Estimated by a model fitted to DFT

bulk 2H-MoS2, Re on Mo's site next to interstitial O
functional: ML-estimated HSE06
Fermi-level-dependent binding energy at the valence band's top: 0.06 eV

4H-SiC in P63mc, Sc on Si's site next to interstitial Mn
functional: surrogate HSE06
remark: shallow levels aren't counted
position of the +1/0 level above the VBM: 1.65 eV

cubic InP in F-43m, nearest-neighbor pair of titanium on the indium site and tin at an indium site
functional: ML-HSE06
binding energy (positive if they attract) (Sn_In(+1) + Ti_In(+1) → Sn_In–Ti_In(+2)): -0.28 eV

anatase O2Ti in I4_1/amd, substitutional Mg impurity at the Ti site paired with a vanadium interstitial defect
functional: estimated DFT-HSE06
binding energy (positive if they attract) (Mg_Ti(0) + vanadium_i(+3) → Mg_Ti–vanadium_i(+3)): 0.53 eV

SnO2 in P42/mnm, vacancy-mediated Mn diffusion, rutile, on Sn's site, paired with a vacancy of Sn, charge -1
functional: surrogate HSE06
migration barrier: 3.39 eV

crystalline InGaZnO4, with Ga and Zn ordered in rows, complex of I substituting for O and Nb substituting for Ga
functional: ML-estimated HSE06
remark: shallow levels aren't counted
E(+3/+1) − E_VBM: 2.94 eV

tetragonal SrTiO3, Si on Ti's site next to interstitial Mn
functional: estimated HSE06
pair binding energy (Si_Ti(0) + Mn_i(+4) → Si_Ti–Mn_i(+4)): 0.49 eV

ZrO2 in P42/nmc, +2 state of interstitial Ag, tetragonal
functional: surrogate r2SCAN
migration enthalpy: 1.88 eV

wurtzite AlN, arsenic in place of one nitrogen atom paired with zinc in place of one aluminum atom
functional: ML-estimated HSE06
remark: shallow levels aren't counted
+4/+3 charge-state transition energy above the VBM: 0.41 eV

2H-WSe2, substitutional Ga on the W sublattice paired with a Ti atom occupying a W site
functional: ML-estimated HSE06
neutral-state association energy: 0.47 eV

h-BN, nearest-neighbour configuration of the N vacancy and a single Li interstitial
functional: ML-predicted HSE06
binding energy (Fermi level at the conduction band's bottom): 2.42 eV

HfZrO4 in Pc, silicon in place of one oxygen atom paired with zinc in place of one hafnium atom, an ordered alloy
functional: surrogate HSE06
remark: shallow levels aren't counted
ε(+5/+4) above the valence band maximum: 0.24 eV